Machine-learning estimates, not calculations

ML-estimated r2SCAN+rVV10 run on film of cubic ScB12(110) on tetragonal In(110) finished: work of separation = 2.07 J/m²
ML-estimated r2SCAN+rVV10 run on film of monoclinic NbAs2(001) on trigonal Ti2O(01-11) finished: work of separation = 2.9 J/m²
ML-estimated r2SCAN+rVV10 run on film of cubic LaRu2(111) on hexagonal BeO(0001)A (remark: this method failed a lab check: work of separation) finished: work of separation = 2.19 J/m²
ML-estimated r2SCAN+rVV10 run on Fm-3m NiO(100) on P4/nmm LaCuOS(001) finished: work of separation = 1.36 J/m²